## Y$_{3}$Mg$_{4}$ (space group P6$_{3}$/m, hexagonal)
ML-r2SCAN meta-GGA results
plasma frequency ω$_{p}$: 2.5 eV

## Sc$_{4}$As$_{3}$Se (space group I4/mmm, tetragonal)
ML-r2SCAN meta-GGA results
plasma frequency ω$_{p}$: 3.7 eV